Estimates for ideal, clean interfaces

With estimated r²SCAN+rVV10, we obtain for Fm-3m TaN(100) on Fm-3m HoTe(100) a work of separation of 1.3 J/m².
Calculations on Na(110) bonded to C(0001) (graphite structure) with estimated r²SCAN+rVV10 (remark: this method failed its lab check) yield a work of separation of 0.42 J/m².
Calculations on Pnma Co2Si(100) on Pmmn CrSBr(001) with estimated r²SCAN+rVV10 (remark: this method failed a lab check: work of separation) yield a work of separation of 0.67 J/m².
Calculations on P3̄1m CdAs₂O₆(101̄1) on a F4̄3m CdTe(110) substrate with estimated r²SCAN+rVV10 yield a work of separation of 0.45 J/m².
With estimated r²SCAN+rVV10, we obtain for R3m MoS2(0001) on P63/mmc LaSeF(10-12) a work of separation of 0.44 J/m².
Calculations on P6₃/mmc Nb₂AlC(0001) on a P6/mmm SrPd₅(0001) substrate with estimated r²SCAN+rVV10 yield a work of separation of 5.36 J/m².
With estimated r²SCAN+rVV10, we obtain for P6₃/mmc K₃Sb(0001) on a R3̄m SmSI(0001) substrate a work of separation of 0.41 J/m².
Calculations on P6₃/mmc Pt₂Si₃(0001) on a P6/mmm SrPd₅(101̄0) substrate with estimated r²SCAN+rVV10 yield a work of separation of 3.99 J/m².